Surrogate-model predictions.

ML-r²SCAN gives a-MoBP (atomic ratio Mo:B:P = 67:22:11) (remark: a learned potential made the glass) a ΔE_form of -0.07 eV atom⁻¹.

ML-PBEsol predicts that AlZr2Te4 [P2/m] has an E_f of -0.72 eV atom⁻¹.

ML-r²SCAN predicts that triclinic NaGe₃AsP₂ [P-1] has a G-modulus of 18.2 GPa.

ML-HSE06 gives triclinic SrMg₂V₅PbO₁₆ [P1] an electronic dielectric constant of 3.88.

ML-HSE06 predicts that orthorhombic K₃Ti₃As₅ [Cmc2₁] has a predicted VBM–CBM gap of 0.74 eV.

ML-r2SCAN with HSE06 band edges gives Au3In on ZnS(110) (remark: this method failed a lab check) an n-type barrier height of 1.68 eV.

ML-r²SCAN gives Hf2Te11 [Amm2] a G-modulus of 8.9 GPa.

ML-r2SCAN+rVV10 predicts that monoclinic Mg₅Be₇As₈ [C2/m] (at 300 K) has a κ_L (isotopically pure) of 3.6 W/(m K).